Calculated results with some random noise added

diamond cubic Si, Au_Si-Ga_Si pair | approximate HSE06 (remark: at or just beyond a band edge in HSE06) | transition level above valence band (+2/+1) -0.68 eV
zinc-blende GaAs, substitutional N on the As sublattice paired with the Ga vacancy | approximate HSE06 | ε(-1/-2) referenced to the valence band edge 0.47 eV
rock-salt MgO, N_O-H_i pair | approximate HSE06 | position of the +1/0 level above the VBM 0.32 eV
polar orthorhombic HfO2, Si on Hf's site next to a vacancy of Hf | approximate HSE06 (remark: the host may rearrange around Si_Hf–v_Hf(-2); Si_Hf–v_Hf(-4) may not be converged) | thermodynamic -2/-4 level above the valence band 1.6 eV